| crystal | symmetry | theory | result |
|---|---|---|---|
| CsCo24Ge26 | C2 | ML-r2SCAN meta-GGA | estimated VBM–CBM gap 0.00 eV |
| Cu (001) in contact with lithiophosphate-structured Li3PO4 (110) | - | ML-r2SCAN+rVV10 with HSE06 band edges | electron injection barrier 4.46 eV |
| tetragonal Sr2BeAs2 | P42/mcm | ML-r2SCAN meta-GGA | ε_inf 8.0 |
| tetragonal Zr2Nb2Pt | I4/mmm | ML-r2SCAN meta-GGA | estimated VBM–CBM gap 0.00 eV |